Learned estimates of DFT results for possibly hypothetical materials:

- (21-30) NaGaTaN3 surface (space group P63mc, #186), from the bulk band edges: ML-r²SCAN ionization potential 4.23 eV
- (0 0 1) CuSiTe surface (space group P21/c, #14), from the bulk band edges: ML-r²SCAN ionization potential 4.62 eV
- (1 1 0) Sr2SiZrO6 surface (space group Fm-3m, #225), from the bulk band edges: ML-HSE06 ionization potential 7.36 eV
- Cu4TiS4 (space group I-42m), (001) surface, from the bulk band edges: ML-r²SCAN ionization potential 6.13 eV
- AgCrSi2O6 (space group P21/c), (010) surface, from the bulk band edges: ML-r2SCAN+U ionization potential 6.39 eV
- (0 1 1) potassium ditellurite surface (space group P21/c, #14), from the bulk band edges: ML-r²SCAN ionization potential 5.04 eV
- (1 0 1) Sr2IrSiSe6 surface (space group P21, #4), from the bulk band edges: ML-HSE06 ionization potential 5.59 eV
- (1 0 0) Al3GaSiTeO3 surface (space group Pn-3, #201), from the bulk band edges: ML-HSE06 ionization potential 5.49 eV
- (1 0 0) ScSi3N5 surface (space group Pna21, #33), from the bulk band edges: ML-r²SCAN ionization potential 5.87 eV
- (1 1 0) LiMgAs surface (space group F-43m, #216), from the bulk band edges: ML-r²SCAN ionization potential 4.75 eV
- Mg(BF4)2 (space group C2/c), (11-1) surface, from the bulk band edges: ML-HSE06 ionization potential 11.79 eV
- K2CaCr2O8 (space group R-3m), (01-12) surface, from the bulk band edges: ML-r²SCAN ionization potential 7.18 eV
- HgMgSe2 (space group I-42d), (110) surface, from the bulk band edges: ML-HSE06 ionization potential 6.37 eV
- Mg(PO3)2·2H2O (space group P21/c), (001) surface, from the bulk band edges: ML-r2SCAN+rVV10 ionization potential 8.48 eV
- (0 0 1) LuInO3 surface (space group Pnma, #62), from the bulk band edges: ML-HSE06 ionization potential 6.40 eV
- (0 0 1) potassium tetrafluoroscandate surface (space group P4/mmm, #123), from the bulk band edges: ML-r²SCAN ionization potential 6.49 eV
- (1 1 0) rubidium strontium fluoride surface (space group Pm-3m, #221), from the bulk band edges: ML-HSE06 ionization potential 8.91 eV
- (1 1 -1) Ge2RuO6 surface (space group C2/c, #15), from the bulk band edges: ML-HSE06 ionization potential 7.77 eV
- (0001) CaB2S4 surface (space group R-3, #148), from the bulk band edges: ML-r²SCAN ionization potential 7.17 eV
- Sc2Ge2O7 (space group C2/m), (001) surface, from the bulk band edges: ML-r²SCAN ionization potential 8.19 eV
- (11-20) Rb6MgSe4 surface (space group P63mc, #186), from the bulk band edges: ML-HSE06 ionization potential 3.23 eV
- (0 1 0) magnesium silicon arsenide surface (space group Pna21, #33), from the bulk band edges: ML-HSE06 ionization potential 5.55 eV
- (1 1 1) RhAl(BO3)2 surface (space group P-1, #2), from the bulk band edges: ML-HSE06 ionization potential 7.77 eV
- (02-21) ZnAl2Se2S2 surface (space group R3m, #160), from the bulk band edges: ML-HSE06 ionization potential 6.59 eV
- (3 1 0) Y9B15Ir2Au2S44 surface (space group I-42m, #121), from the bulk band edges: ML-HSE06 ionization potential 6.10 eV
- (2 1 1) Rb4CdPu3O12 surface (space group Im-3m, #229), from the bulk band edges: ML-r2SCAN+U ionization potential 4.79 eV
- (0 1 0) RaAg4S3 surface (space group Cmcm, #63), from the bulk band edges: ML-r²SCAN ionization potential 4.20 eV
- (2 1 1) Li2AcAlS4 surface (space group Ama2, #40), from the bulk band edges: ML-r2SCAN+rVV10 ionization potential 6.05 eV
- (0 1 2) GaAlAsP surface (space group I212121, #24), from the bulk band edges: ML-r²SCAN ionization potential 5.52 eV
- CuB2C2 (space group Pnnm), (110) surface, from the bulk band edges: ML-r²SCAN ionization potential 4.91 eV
- (1 1 1) Ca2ScNbO6 surface (space group Fm-3m, #225), from the bulk band edges: ML-r²SCAN ionization potential 3.96 eV
- Be2GaPN4 (space group I-4), (110) surface, from the bulk band edges: ML-HSE06 ionization potential 7.44 eV